Formula; Symmetry; Functional; θ_Debye [K]
Sr5Ca15Bi8N8; Pm-3m, No. 221; ML-r2SCAN+rVV10; 287